Crystal & Symmetry & System & Method & Remark & Result \\
\hline
Hf$_{17}$La$_2$ & R$\bar{3}$m & - & ML-DFT-PBEsol & - & heat of formation 0.09 eV per atom \\
Ge$_7$Rh$_2$Y$_3$ & Cmmm & - & ML-DFT-PBEsol & - & ρ(300 K) 43.7 uOhm cm \\
Ag(001) coating on CaWO$_4$(001) & - & - & ML-r2SCAN+rVV10 with HSE06 band edges & - & φ$_{Bn}$ 0.98 eV \\
Ni(111) coating on VB(111) & - & - & ML-r2SCAN+rVV10 & this method failed a lab check & work of separation (WoS) 4.89 J/m^2 \\
zinc phosphate (Zn$_3$(PO$_4$)$_2$) & P2$_1$/c & Zn-on-P antisite (ZnP) & ML-r2SCAN with HSE06 band edges & further charges may be stable & E(0/-1) - E$_{VBM}$ 2.03 eV \\
Ag$_4$Cs$_2$Mg$_2$S$_7$Se$_4$Sn$_4$ & P$\bar{1}$ & - & ML-r2SCAN+rVV10 & - & hole mass 2.06 m₀ \\
Cd$_7$Ho$_3$O$_{27}$V$_8$ & P2$_1$/c & - & ML-r2SCAN+U & - & electron band mass 4.4 m₀ \\
CaCdS2 & Pnma & - & ML-r2SCAN and r2SCAN+rVV10 & - & static dielectric constant ε$_0$ 16.0 \\
O$_4$Sc$_2$Zn spinel & - & (111) surface, from the bulk band edges & ML-DFT-r2SCAN & - & ionization potential (IP) 4.38 eV \\
Fe(110) coating on Ta$_2$O$_5$(110) & - & - & ML-r2SCAN+rVV10 with HSE06 band edges & - & φ$_{Bn}$ 1.26 eV \\
amorphous germanium-antimony-tellurium (11 at.% Ge, 6 at.% Sb and 83 at.% Te) & - & - & ML-r2SCAN+rVV10 & a learned potential made the glass & volumetric mass density 5.63 g/cm3 \\
amorphous arsenic-tellurium-selenium (12 at.% As, 19 at.% Te and 69 at.% Se) & - & - & ML-r2SCAN+D3 & a learned potential made the glass & predicted E$_g$ excluding tail states 1.31 eV \\